Estimates for ideal, clean interfaces

{"formula": "Al2O3 (100) [C2/m] grown on CoCr2O4 (110) [Fd-3m]", "xc": "surrogate r2SCAN+rVV10", "work of separation [J/m^2]": 0.87}
{"formula": "Ag5SbS4 (010) [Cmc2_1] grown on Ba2Bi2O5 (10-1) [P2_1/c]", "xc": "surrogate r2SCAN+rVV10", "work of separation [J/m^2]": 0.43}
{"formula": "Pm-3m TbHg(111) on Fddd Ag2SO4(001)", "xc": "surrogate r2SCAN+rVV10", "remark": "this method failed a lab check: work of separation", "work of separation [J/m^2]": 2.6}
{"formula": "Tl (0001)/SiO2 (110) (rutile structure)", "xc": "surrogate r2SCAN+rVV10", "remark": "this method failed a lab check: a work of adhesion's change between two substrates", "work of separation [J/m^2]": 0.63}
{"formula": "Ta (110) [Im-3m] grown on Ba2Nb5O9 (001) [P4/mmm]", "xc": "surrogate r2SCAN+rVV10", "work of separation [J/m^2]": 2.37}
{"formula": "Cr3Si (110) [Pm-3n] grown on TiC (100) [Fm-3m]", "xc": "surrogate r2SCAN+rVV10", "work of separation [J/m^2]": 4.17}
{"formula": "Na2Te (110) [Fm-3m] grown on HfO2 (100) [P4_2/nmc]", "xc": "surrogate r2SCAN+rVV10", "work of separation [J/m^2]": 1.05}
{"formula": "Mo3Te4 (10-11) [R-3] grown on SmRh (100) [Pm-3m]", "xc": "surrogate r2SCAN+rVV10", "work of separation [J/m^2]": 2.31}
{"formula": "Fm-3m NiSi2(111) on P-31c Ti3O(0001)", "xc": "surrogate r2SCAN+rVV10", "work of separation [J/m^2]": 3.92}
{"formula": "Ce (111)/Zr-terminated CaZrO3 (010) (orthorhombic perovskite type)", "xc": "surrogate r2SCAN+rVV10", "remark": "this method failed a lab check: a work of adhesion's change between two substrates", "work of separation [J/m^2]": 1.75}
{"formula": "CsCl (110) [Pm-3m] grown on Ba3MgNb2O9 (11-20) [P-3m1]", "xc": "surrogate r2SCAN+rVV10", "work of separation [J/m^2]": 0.75}
{"formula": "Na (110)/YF3 (111) (β-YF3 type)", "xc": "surrogate r2SCAN+rVV10", "remark": "this method failed a lab check: a work of adhesion's change between two substrates", "work of separation [J/m^2]": 0.6}